ML-r2SCAN+D3 gives a-Si–As–Te–Se (6 at.% Si, 8 at.% As, 69 at.% Te and 17 at.% Se) (remark: a learned potential made the glass) a predicted energy gap excluding band tails of 1.03 eV.

ML-r²SCAN gives monoclinic Ba5AuN (C2/c, #15) a modulus of rigidity of 5.4 GPa.

ML-r2SCAN+rVV10 with HSE06 band edges gives a cubic zinc selenide (110)/tetragonal K2HgO2 (001) junction a VBM of ZnSe relative to K2HgO2 of -1.73 eV.

ML-r²SCAN predicts that monoclinic NaSr2CoTeS2 (C2, #5) has an incompressibility of 41.1 GPa.